ML-DFT-r2SCAN gives the Th₅Si₃H(211) surface [#140] a work function of 3.2 eV.
ML-r²SCAN+U gives the rhodium lead fluoride RhPb₂F₆ [#2] a CBM effective mass of 6 m₀.
ML-r²SCAN with HSE06's shift predicts that amorphous Ge21Se63Te16 (remark: a learned potential made the glass; this method failed a lab check) has an estimated band gap energy by the Tauc method of 1.4 eV.
ML-DFT-r2SCAN predicts that paired Cr-on-Si and Si-on-Cr antisites in Cr₃Si (trichromium silicide) [#225] (charge: 0) has an E_f (close antisite pair) of 1.9 eV.
ML-r²SCAN+rVV10 predicts that the (001) surface of P2Te3 [C2/m] has a specific surface energy of 0.2 J m⁻².
ML-r²SCAN with HSE06 band edges predicts that Ru substituting for Mg (Ru_Mg) in strontium magnesium titanium nitride SrMg₃TiN₄ [#88] (Δμ at the growth limit of lowest defect ΔHf) (remark: further charges may be stable) has a defect formation energy at mid-gap of 2.4 eV.
ML-DFT-r2SCAN gives Y₂SiGePd₁₂O₂ [#225] an estimated band-gap energy of 0.0 eV.
ML-DFT-HSE06 predicts that WO(SeO4) [Pnma] has a low-frequency dielectric constant of 21.
ML-r²SCAN+rVV10 gives amorphous Al56La30Ta14 oxide (remark: a learned potential made the glass) an energy of formation ΔEf of -3.4 eV per atom.
ML-DFT-r2SCAN gives C9H17NO3 [P-1] an average linear thermal expansion coefficient at 300 K of 26 ×10⁻⁶ K⁻¹.
ML-DFT-r2SCAN gives Ba₂Hf₇Ir intermetallic [#115] a ΔHf of 0.0 eV per atom.
ML-r²SCAN+rVV10 predicts that the (001) surface of Cu2AtI [I-42d] has a valence band maximum below the vacuum level of 5.0 eV.
ML-DFT-r2SCAN predicts that CuSeO4 [I41md] has a G of 64 GPa.
ML-DFT-r2SCAN gives SrLu₂ZnSnO₇ [#4] a low-frequency dielectric constant of 16.
ML-DFT-r2SCAN predicts that SeO₃ (selenium trioxide) [#167] has an ε∞ (r2SCAN) of 6.2.
ML-HSE06 with spin–orbit coupling gives In0.3125Ga0.6875As0.4375P0.5625/In0.5Al0.125Ga0.375As0.6875Sb0.3125 on GaSb(001) (remark: this method failed a lab check) a conduction band step from In₀.₃₁₂₅Ga₀.₆₈₇₅As₀.₄₃₇₅P₀.₅₆₂₅ to In₀.₅Al₀.₁₂₅Ga₀.₃₇₅As₀.₆₈₇₅Sb₀.₃₁₂₅ of 0.0 eV.
ML-r²SCAN with HSE06's shift predicts that amorphous hafnium niobium oxide (Hf₀.₆₆Nb₀.₃₄O₂.₁₇) (remark: a learned potential made the glass; this method failed a lab check) has an estimated band gap energy by the Tauc method of 4.3 eV.
ML-r²SCAN+rVV10 with HSE06 band edges predicts that Mn substituting for Ge (Mn_Ge) in SiGe₂Se₁₄S [#1] (Δμ at the growth limit of lowest defect ΔHf) (remark: further charges may be stable) has a defect formation energy at mid-gap of 0.9 eV.
ML-DFT-r2SCAN gives Al₂AsP [#122] (remark: without LO-TO splitting) an ω_max(Γ) of 440 cm-1.
ML-DFT-r2SCAN predicts that amorphous B₃₄.₄Ba₉.₃Y₂.₈O₃₀.₅N₂₃ (remark: a learned potential made the glass) has an ε(0) of 9.
ML-DFT-HSE06 predicts that N substituting for O (N_O) in SrCa(CO₃)₂ [#26] (remark: further charges may be stable) has an acceptor ionization energy (0/-) of 2.8 eV.
ML-HSE06 with spin–orbit coupling predicts that GaAs₀.₆₂₅P₀.₃₇₅/In₀.₂₅Al₀.₃₁₂₅Ga₀.₄₃₇₅As₀.₀₆₂₅P₀.₉₃₇₅ grown on Al₀.₅Ga₀.₅P(001) (remark: this method failed a lab check) has a conduction band step from GaAs₀.₆₂₅P₀.₃₇₅ to In₀.₂₅Al₀.₃₁₂₅Ga₀.₄₃₇₅As₀.₀₆₂₅P₀.₉₃₇₅ of -0.3 eV.
ML-r²SCAN+rVV10 with HSE06 band edges predicts that P4/nmm PrOI(001) on Pm-3m BaSnO3(100) (remark: 4f levels left out) has a valence band step from BaSnO₃ to PrOI of -0.6 eV.
ML-HSE06 with spin–orbit coupling predicts that Al₀.₁₈₇₅Ga₀.₈₁₂₅As/ZnSe₀.₇₅Te₀.₂₅ grown on GaAs(001) (remark: this method failed a lab check) has a valence band step from ZnSe₀.₇₅Te₀.₂₅ to Al₀.₁₈₇₅Ga₀.₈₁₂₅As of 0.4 eV.